Surrogate-model predictions for materials that may not exist

LuCo/HfO2 was studied in ML-r2SCAN meta-GGA (remark: a learned potential made the glass; this method failed a lab check), where its gate electrode EWF equals 3.39 eV.
amorphous Ni55B37Mo8 was studied in ML-r2SCAN meta-GGA (remark: a learned potential made the glass), where its material density equals 7.97 g/cm^3.